ML estimates for known or invented materials

We ran ML-DFT (r2SCAN) on the (001) surface of LaYV2O8 (I-4m2, No. 119) (from the bulk band edges) and found that its IP is 7.62 eV.
When the (011) surface of BaWO4 (P2/c, No. 13) (from the bulk band edges) is calculated with ML-hybrid DFT (HSE06), the IP is 6.47 eV.